# Learned estimates of DFT results for real and hypothetical materials

## Ba2Zr2TeN3Cl (P-1)
ML-r2SCAN+rVV10 and r2SCAN results
electron polaron binding: 71 meV

## KClO4 (F-43m)
ML-r²SCAN results
electron polaron binding: 163 meV

## Zn2PuO4 (Pnma)
ML-r²SCAN results
electron polaron binding: 182 meV

## MgSnAsP (Cc)
ML-r²SCAN results
electron polaron binding: 5 meV